Estimated by a model fitted to DFT

estimated r²SCAN+rVV10 gives a P6_3/mmc Ti2GaC (0001)/P4_12_12 SiO2 (001) stack (remark: this method failed a lab check: work of separation) a work of separation of 3.09 J m⁻².